Output of a DFT surrogate for possibly hypothetical materials (not calculations).

Calculations on Fm-3m NaI(110) on F-43m InP(111)A, fit 2 with ML-r²SCAN+rVV10 with HSE06 band edges yield a valence band offset E_v(NaI) − E_v(InP) of -1.46 eV.

Calculations on a film of Fm3̄m BaO(100) on Cmcm BaCu₄S₃(011) with ML-r²SCAN+rVV10 with HSE06 band edges yield a valence band offset E_v(BaO) − E_v(BaCu₄S₃) of -1.08 eV.